Surrogate-model predictions for materials that may not exist (not simulated directly)

When BaMg3La2 [C2/m, #12] is calculated with ML-r2SCAN, the absorptive part of the interband relative permittivity at 1.5 eV is 22.8. When C7H14NNaO9P2 [P-1, #2] is calculated with ML-r2SCAN + spin-orbit coupling, the conduction-band spin splitting is 0.0 meV. When K2CaBr3Cl [Immm, #71] is calculated with ML-r2SCAN+rVV10, the energy separation ΔE to the next valence band is 0.009 eV. We ran ML-HSE06 on H2SeO4 [P21/c, #14] and found that its predicted lowest direct bandgap is 5.86 eV. We ran ML-r2SCAN on SrReZn [R-3m, #166] and found that its cohesive energy is 3.62 eV/atom. We ran ML-r2SCAN with HSE06 band edges on a vanadium atom occupying a Ge lattice site in CuGeAsS [R3m, #160] (remark: further charges may be stable) and found that its acceptor level (0/−) below Ec is 0.21 eV. When C12Cl8Cu2As4O3 [P2/c, #13] is calculated with ML-r2SCAN+rVV10, the Young's modulus E is 14.8 GPa. We ran ML-r2SCAN+rVV10 on ruthenium monosilicide (110) (caesium chloride structure) covered by iron (110) (remark: this method failed a lab check) and found that its θc is 58 °. When V8O [I4/mmm, #139] is calculated with ML-r2SCAN, the mass density is 6.28 g/cm³. We ran ML-r2SCAN on U3Co2Si7 [C2/m, #12] and found that its maximum spin moment within an atomic sphere is 2.13 Bohr magnetons. When P-3m1 La2O3(0001) on R-3 CrBr3(0001) is calculated with ML-r2SCAN+rVV10, the interface dipole barrier is 0.00 eV. We ran ML-r2SCAN+rVV10 on La2Au2Bi [Immm, #71] and found that its ωp,max is 4.23 eV.